Surrogate-model predictions

At the ML-estimated r2SCAN+rVV10 level, AuSn(0001) grown on Cu3Sn(021) shows an interface separation energy of 2.03 J/m2.
According to ML-estimated r2SCAN+rVV10, the interface between Zn(0001) and Ti5Si3(10−10) (remark: this method has passed no lab check, and failed one on pairs that react) has a work of interfacial separation per unit area of 2.13 J/m2.
According to ML-estimated r2SCAN+rVV10, CuScO2(11-20) grown on AlP(100) has an interface separation energy of 2.23 J/m2.
According to ML-estimated r2SCAN+rVV10, Y4C5(100) grown on Pt3Ge2(001) has an interface separation energy of 2.4 J/m2.
At the ML-estimated r2SCAN+rVV10 level, Ta2Se(001) grown on CrSBr(001) (remark: this method failed a lab check: work of separation) shows an interface separation energy of 0.29 J/m2.
At the ML-estimated r2SCAN+rVV10 level, V3S(110) grown on NdTe(100) shows an interface separation energy of 1.69 J/m2.
At the ML-estimated r2SCAN+rVV10 level, Fm-3m Al(111) on Pm-3m ThTe(110) shows an interface separation energy of 1.58 J/m2.
According to ML-estimated r2SCAN+rVV10, CrO2(101) grown on PdGe(101) has an interface separation energy of 1.53 J/m2.
At the ML-estimated r2SCAN+rVV10 level, MgAg(100) grown on BaAg5(11-21) shows an interface separation energy of 1.8 J/m2.
According to ML-estimated r2SCAN+rVV10, Mo3Si(110) grown on rhombohedral Al2O3(01-12) (remark: this method failed a lab check: work of separation) has an interface separation energy of 1.99 J/m2.
At the ML-estimated r2SCAN+rVV10 level, W2C(101) grown on Ta2C(01-11) shows an interface separation energy of 4.5 J/m2.
At the ML-estimated r2SCAN+rVV10 level, R-3m Bi3Se4(0001) on Pnnm CuSe2(001) shows an interface separation energy of 0.49 J/m2.
At the ML-estimated r2SCAN+rVV10 level, YbHg(100) grown on KTaO3(100) (remark: this method failed a lab check: work of separation) shows an interface separation energy of 0.95 J/m2.
According to ML-estimated r2SCAN+rVV10, TaB2(10-11) grown on V3B2(100) has an interface separation energy of 4.44 J/m2.
At the ML-estimated r2SCAN+rVV10 level, P6/mmm TaB2(0001) on Pm-3m CuAu3(111) shows an interface separation energy of 3.89 J/m2.
According to ML-estimated r2SCAN+rVV10, Cmcm Zr3AlN(001) on Pm-3m MgAg(100) has an interface separation energy of 2.57 J/m2.
According to ML-estimated r2SCAN+rVV10, ScB12(110) grown on YNiBi(110) (remark: this method failed a lab check: work of separation) has an interface separation energy of 2.58 J/m2.
According to ML-estimated r2SCAN+rVV10, BaAg5(0001) grown on Ti2Se(010) has an interface separation energy of 1.94 J/m2.
According to ML-estimated r2SCAN+rVV10, the interface between CuAu(101) and BaSO4(100) (remark: this method failed a lab check: a work of adhesion's change between two substrates) has a work of interfacial separation per unit area of 0.49 J/m2.
According to ML-estimated r2SCAN+rVV10, Ni3P(110) grown on CoSi(100) has an interface separation energy of 3.28 J/m2.
At the ML-estimated r2SCAN+rVV10 level, Ir3Si(110) grown on Ba3GeO(010) (remark: this method failed a lab check: work of separation) shows an interface separation energy of 2.15 J/m2.
According to ML-estimated r2SCAN+rVV10, MoC(10-10) grown on Ti5Si4(100) has an interface separation energy of 4.54 J/m2.
At the ML-estimated r2SCAN+rVV10 level, YH2(110) grown on RuO2(110) shows an interface separation energy of 3.86 J/m2.
At the ML-estimated r2SCAN+rVV10 level, hexagonal NbN(10-10) grown on LaSeF(10-14) (remark: this method failed a lab check: work of separation) shows an interface separation energy of 0.94 J/m2.